{"formula": "hexagonal AlCaSbTe", "sg": "#186", "xc": "ML-r²SCAN and r²SCAN+rVV10", "static dielectric constant ε_0": 12.5}
{"formula": "triclinic HgCdAsSe2Br3", "sg": "#1", "xc": "ML-r²SCAN", "static dielectric constant ε_0": 11.5}
{"formula": "monoclinic Mo2Cu2La2Ra4O13", "sg": "#12", "xc": "ML-PBEsol+U", "static dielectric constant ε_0": 29.6}
{"formula": "orthorhombic B4COCl6", "sg": "#62", "xc": "ML-PBE0", "static dielectric constant ε_0": 3.62}
{"formula": "trigonal In6ZrLa2Li3Sb3Te11", "sg": "#156", "xc": "ML-r²SCAN+rVV10", "static dielectric constant ε_0": 21.6}
{"formula": "RbCsO", "sg": "C2/m", "xc": "ML-r²SCAN", "static dielectric constant ε_0": 10.8}
{"formula": "tetragonal MgBiSiS4", "sg": "#126", "xc": "ML-r²SCAN", "static dielectric constant ε_0": 12.4}
{"formula": "triclinic C16H32O4", "sg": "#2", "xc": "ML-r²SCAN", "static dielectric constant ε_0": 3.62}
{"formula": "monoclinic V2SrO6", "sg": "#12", "xc": "ML-r²SCAN", "static dielectric constant ε_0": 10.6}
{"formula": "orthorhombic HgCuRbO2", "sg": "#29", "xc": "ML-r²SCAN", "static dielectric constant ε_0": 7.0}
{"formula": "monoclinic Mo2LaAcN6", "sg": "#11", "xc": "ML-r²SCAN", "static dielectric constant ε_0": 24.0}
{"formula": "Ba2SrCrN4", "sg": "F-43m", "xc": "ML-r²SCAN", "static dielectric constant ε_0": 21.2}
{"formula": "orthorhombic NbMg2YN4", "sg": "#31", "xc": "ML-r²SCAN", "static dielectric constant ε_0": 11.3}
{"formula": "cubic ScS2", "sg": "#205", "xc": "ML-r²SCAN", "static dielectric constant ε_0": 15.8}
{"formula": "trigonal NbTaBaO6", "sg": "#143", "xc": "ML-r²SCAN", "static dielectric constant ε_0": 16.1}
{"formula": "orthorhombic ordered SrTe0.75Se0.25", "sg": "#65", "xc": "ML-r²SCAN and r²SCAN+rVV10", "static dielectric constant ε_0": 10.5}